# Properties predicted by machine learning (not simulated directly)

Calculations on the CoGa(110) [Pm-3m]/GeO2(10-11) [P3121] interface with ML-r2SCAN+rVV10 with HSE06 band edges (remark: this method failed a lab check) yield a φBn of 1.4 eV.

With ML-r2SCAN+rVV10 with HSE06 band edges, we obtain for P-3m1 PdTe2(0001) on Fm-3m CaO(100) (remark: this method failed a lab check) a φBn of 4.1 eV.

With ML-r2SCAN+rVV10 with HSE06 band edges, we obtain for the ThN(111) [Fm-3m]/TiS2(0001) [P-3m1] interface (remark: this method failed a lab check) a φBn of 0.2 eV.

With ML-r2SCAN+rVV10 with HSE06 band edges, we obtain for the Al(111) [Fm-3m]/InOF(011) [Fddd] interface (remark: this method failed a lab check) a φBn of -0.3 eV.

With ML-r2SCAN+rVV10 with HSE06 band edges, we obtain for the NbPd3(001) [I4/mmm]/ScN(10-10) [P63mc] interface (remark: this method failed a lab check) a φBn of 1.0 eV.

With ML-r2SCAN+rVV10 with HSE06 band edges, we obtain for the ZrTe3(001) [P21/m]/InGaN2(100) [Pmc21] [wurtzite (11-20)] interface (remark: this method failed a lab check) a φBn of 1.0 eV.

Calculations on the IrO2(110) [P42/mnm]/TiO2(100) [P42/mnm] interface, lattice match 3 with ML-r2SCAN+rVV10 with HSE06 band edges (remark: this method failed a lab check) yield a φBn of 1.3 eV.

With ML-r2SCAN+rVV10 with HSE06 band edges, we obtain for the FeRh(110) [Pm-3m]/HfSe2(0001) [P-3m1] interface (remark: this method failed a lab check) a φBn of 0.2 eV.

Calculations on the ZrTe(10-10) [P-6m2]/CdTe(110) [F-43m] interface with ML-r2SCAN+rVV10 with HSE06 band edges (remark: this method failed a lab check) yield a φBn of 0.5 eV.

Calculations on Fm-3m LuS(100) on R-3m Sr2NI(11-20) with ML-r2SCAN+rVV10 with HSE06 band edges (remark: this method failed a lab check) yield a φBn of 0.4 eV.

Calculations on the V8N(100) [P42/mnm]/Sr2NF(10-14) [R-3m] interface with ML-r2SCAN+rVV10 with HSE06 band edges (remark: this method failed a lab check) yield a φBn of 0.3 eV.

With ML-r2SCAN+rVV10 with HSE06 band edges, we obtain for the TaN(10-10) [P-6m2]/CuAlSe2(110) [I-42d] interface (remark: this method failed a lab check) a φBn of 1.5 eV.

Calculations on the Ta2Ni(101) [I4/mcm]/PbTe(100) [Fm-3m] interface with ML-r2SCAN+rVV10 with HSE06 band edges (remark: this method failed a lab check) yield a φBn of -0.1 eV.

Calculations on the LaZn5(0001) [P6/mmm]/GdScO3(001) [Pnma] interface with ML-r2SCAN+rVV10 with HSE06 band edges (remark: this method failed a lab check; 4f levels left out) yield a φBn of 2.7 eV.

With ML-r2SCAN+rVV10 with HSE06 band edges, we obtain for the Ir4Si5(001) [P21/m]/CaCd2Sb2(0001) [P-3m1] interface (remark: this method failed a lab check) a φBn of 0.4 eV.

Calculations on the Er(0001) [P63/mmc]/Ta2O5(100) [C2/c] interface with ML-r2SCAN+rVV10 with HSE06 band edges (remark: this method failed a lab check; 4f levels left out) yield a φBn of 0.4 eV.

Calculations on the CoPt(001) [P4/mmm]/Na3PaF8(001) [I4/mmm] interface with ML-r2SCAN+rVV10 with HSE06 band edges (remark: this method failed a lab check) yield a φBn of 1.7 eV.

Calculations on the Ag(111) [Fm-3m]/CoI(110) [F-43m] interface with ML-r2SCAN+rVV10 with HSE06 band edges (remark: this method failed a lab check) yield a φBn of 1.3 eV.

With ML-r2SCAN+rVV10 with HSE06 band edges, we obtain for the WTe2(001) [Pmn21]/RbF(100) [Fm-3m] interface (remark: this method failed a lab check) a φBn of 4.6 eV.

Calculations on the Cu3Au(110) [Pm-3m]/CaS(100) [Fm-3m] interface, lattice match 2 with ML-r2SCAN+rVV10 with HSE06 band edges (remark: this method failed a lab check) yield a φBn of 0.9 eV.

Calculations on the TmMg(100) [Pm-3m]/AlN(11-20) [P63mc] interface with ML-r2SCAN+rVV10 with HSE06 band edges (remark: this method failed a lab check; 4f levels left out) yield a φBn of 2.5 eV.

With ML-r2SCAN+rVV10 with HSE06 band edges, we obtain for the Pt(100) [Fm-3m]/Bi2Te3(0001) [R-3m] interface (remark: this method failed a lab check) a φBn of -0.5 eV.

With ML-r2SCAN+rVV10 with HSE06 band edges, we obtain for P42/mnm TaO2(110) on Fm-3m LiF(100) (remark: this method failed a lab check) a φBn of 4.8 eV.

Calculations on the Ti5Si4(001) [P41212]/AlP(100) [F-43m] interface with ML-r2SCAN+rVV10 with HSE06 band edges (remark: this method failed a lab check) yield a φBn of 0.8 eV.

With ML-r2SCAN+rVV10 with HSE06 band edges, we obtain for Pnma PtSi(011) on Fm-3m Li2O(111) (remark: this method failed a lab check) a φBn of 3.5 eV.

With ML-r2SCAN+rVV10 with HSE06 band edges, we obtain for P4/mmm FePt(001) on Ia-3 La2O3(110) (remark: this method failed a lab check) a φBn of 1.2 eV.

With ML-r2SCAN+rVV10 with HSE06 band edges, we obtain for P63mc MoN(11-20) on Ia-3 La2O3(110) (remark: this method failed a lab check) a φBn of 1.3 eV.

Calculations on the Ir2Si(100) [Pnma]/BeO2H2(011) [P212121] interface with ML-r2SCAN+rVV10 with HSE06 band edges (remark: this method failed a lab check) yield a φBn of 2.9 eV.

Calculations on the LaTe(100) [Fm-3m]/InGaP2(100) [P-4m2] [zincblende (110)] interface with ML-r2SCAN+rVV10 with HSE06 band edges (remark: this method failed a lab check) yield a φBn of 0.8 eV.

With ML-r2SCAN+rVV10 with HSE06 band edges, we obtain for the V2AlC(0001) [P63/mmc]/NaInS2(10-14) [R-3m] interface (remark: this method failed a lab check) a φBn of 0.2 eV.

With ML-r2SCAN+rVV10 with HSE06 band edges, we obtain for the Ir(110) [Fm-3m]/Ga2O3(0001) [R-3c] interface (remark: this method failed a lab check) a φBn of 1.4 eV.

Calculations on the LuPd(100) [Pm-3m]/LaSeF(0001) [P63/mmc] interface with ML-r2SCAN+rVV10 with HSE06 band edges (remark: this method failed a lab check) yield a φBn of -0.2 eV.